intermetallic La₈AlIn₂ in C2/m; ML-r2SCAN meta-GGA; states at the Fermi level 0.96 per eV per atom
Ca₄Y₄Ni₃SnNb₄O₂₄ in P1; ML-HSE06 hybrid DFT; predicted band gap with spin-orbit coupling 2.58 eV
K₂NaLa₂V₃O₁₂ in C2/c; ML-r²SCAN shifted to the HSE06 gap; onset of direct absorption at 10 per μm 5.39 eV
indium gallium chromium oxide In₂GaCrO₆ in Pn-3m, temperature: 300 K; ML-r²SCAN+U; lattice thermal diffusivity 2.02 mm²/s